Machine-learning estimates, not calculations

| crystal | space group | system | theory | remark | result |
|---|---|---|---|---|---|
| α-Al2O3 | R-3c | Be–N complex (Be_{Al}–N_{i}) | estimated HSE | - | binding energy (positive if they attract) (Be_Al(-1) + N_i(+1) → Be_Al–N_i(0)) 1.43 eV |
| monoclinic HfO2 | P21/c | migration of the Pd interstitial, charge state +2 | ML-estimated r²SCAN | - | migration barrier 3.71 eV |
| 4H-SiC | - | Ti–Co complex (Ti_{Si}–Co_{i}) | estimated HSE | shallow levels aren't counted | transition level above valence band (+1/0) 2.22 eV |
| zircon-type HfSiO4 | - | Cd–Ti complex (Cd_{Si}–Ti_{Hf}) | surrogate HSE | - | binding energy (positive if they attract) (Cd_Si(+1) + Ti_Hf(0) → Cd_Si–Ti_Hf(+1)) 0.61 eV |
| rocksalt MgO | - | Zr–F complex (Zr_{Mg}–F_{i}) | estimated HSE | shallow levels aren't counted | transition level above valence band (0/-1) 5.95 eV |
| zincblende GaAs | - | Se–C complex (Se_{As}–C_{i}) | estimated HSE | shallow levels aren't counted | transition level above valence band (0/-1) 1.23 eV |
| monoclinic Ga2O3 | - | K–N complex (K_{Ga}–N_{i}) | estimated HSE | shallow levels aren't counted | transition level above valence band (+1/0) 1.01 eV |
| h-BN | P63/mmc | C on N's site next to P on B's site | ML-HSE | shallow levels aren't counted | transition level above valence band (+1/0) 4.32 eV |
| bulk 2H-WS2 | P63/mmc | migration of the Se interstitial, charge state +1 | surrogate r²SCAN | - | migration barrier 0.9 eV |
| InGaZnO4 | P2/m | B on Zn's site next to a vacancy of In, an ordered alloy | estimated HSE | - | binding energy (positive if they attract) (B_Zn(+1) + v_In(-3) → B_Zn–v_In(-2)) 1.29 eV |
| Si | Fd-3m | Ti migration by the vacancy mechanism, diamond-cubic, on Si's site, paired with a vacancy of Si, charge 0 | ML-predicted r²SCAN | - | migration barrier 1.75 eV |
| zinc-blende InP | F-43m | La on In's site next to Ti on In's site | surrogate HSE | - | binding energy (positive if they attract) (Fermi level at mid-gap) 0.12 eV |
| β-Si3N4 | - | B–C complex (B_{Si}–C_{Si}) | ML-estimated HSE | - | binding energy (positive if they attract) (B_Si(0) + C_Si(0) → B_Si–C_Si(0)) 0.92 eV |
| monoclinic hafnium zirconium oxide HfZrO4 | Pc | Be–Re complex (Be_{Zr}–Re_{Zr}), an ordered alloy | ML-estimated HSE | shallow levels aren't counted | transition level above valence band (0/-1) 3.22 eV |
| monoclinic ZrO2 | P21/c | Mo–Cr complex (Mo_{Zr}–Cr_{i}) | estimated HSE | - | binding energy (positive if they attract) (Mo_Zr(+2) + Cr_i(+2) → Mo_Zr–Cr_i(+4)) -0.47 eV |
| wurtzite AlN | P63mc | Ag on Al's site next to Y on Al's site | estimated HSE | shallow levels aren't counted | transition level above valence band (+1/0) 0.38 eV |
| α-quartz SiO2 | P3221 | P–Se complex (P_{Si}–Se_{O}) | ML-HSE | shallow levels aren't counted | transition level above valence band (+2/+1) 0.11 eV |
| 2H-MoS2 | P63/mmc | Fe–Mg complex (Fe_{Mo}–Mg_{Mo}) | surrogate HSE | shallow levels aren't counted | transition level above valence band (-1/-2) 0.7 eV |
| cuprite Cu2O | Pn-3m | migration of the Mn interstitial, charge state +4 | surrogate HSE | - | migration barrier 0.77 eV |
| cubic ZnS | - | Ta–Ti complex (Ta_{Zn}–Ti_{Zn}) | estimated HSE | - | binding energy (positive if they attract) (Fermi level at the conduction band's bottom) 0.02 eV |
| bixbyite Sc2O3 | - | Te–vacancy complex (Te_{O}–V_{O}) | ML-predicted HSE | shallow levels aren't counted | transition level above valence band (+2/+1) 3.88 eV |
| bixbyite In2O3 | - | substitutional Hf impurity at the In site adjacent to a vanadium interstitial | ML-HSE | - | binding energy (positive if they attract) (Hf_In(+1) + vanadium_i(+3) → Hf_In–vanadium_i(+4)) -1.07 eV |
| wurtzite GaN | P63mc | C–N complex (C_{Ga}–N_{Ga}) | ML-estimated HSE | shallow levels aren't counted | transition level above valence band (+2/+1) 1.3 eV |
| rhombohedral LaAlO3 | R-3c | Ni on La's site next to interstitial Li | ML-HSE | - | binding energy (positive if they attract) (Ni_La(-2) + Li_i(+1) → Ni_La–Li_i(-1)) 1.05 eV |
| cubic GaP | - | Cl–N complex (Cl_{P}–N_{i}) | ML-estimated HSE | shallow levels aren't counted | transition level above valence band (+1/0) 1.89 eV |